Learned estimates of DFT results for materials that may not exist

compound, symmetry, system, theory, result
AgHgAlTe3 (silver mercury aluminum telluride), I-42d, -, ML-r2SCAN+rVV10, mass per unit volume 6.3 g/cm3
Co2SiSnSb4, P4/mmm, -, ML-r2SCAN, average imaginary part of the interband relative permittivity (800–2500 nm) 33
Li-Ga-Co-Cu compound Li3Ga3Co4Cu4, P1, -, ML-r2SCAN, shear wave velocity 2.7 km/s
La6Hf3C2S2N3, P4/nmm, -, ML-r2SCAN, hyperbolic window width 0.00 eV
Hf3SiMn2N2, P63mc, -, ML-r2SCAN, mass per unit volume 11 g/cm3
K7SrSc2B15O30, R32, -, ML-r2SCAN, Young modulus 50 GPa
RbBr (rubidium bromide), P63mc, -, ML-HSE06, predicted E_g^dir 5.4 eV
Zr18Zn3P8, C2/m, -, ML-r2SCAN, r.m.s. Fermi speed 2.4 ×10⁵ m/s
Au3GeAg2, P-3m1, -, ML-r2SCAN, Young modulus 46 GPa
HoGe2Ga, Pnma, -, ML-r2SCAN, hyperbolic window width 0.00 eV
Y-Al-Pd compound YAl5Pd, Cmcm, -, ML-r2SCAN, average imaginary part of the interband relative permittivity (800–2500 nm) 42
Al9Ga3AsP11, R-3c, T = 300 K, ML-r2SCAN+rVV10, lattice thermal conductivity of a polycrystal with 100 nm grains 11 W/(m·K)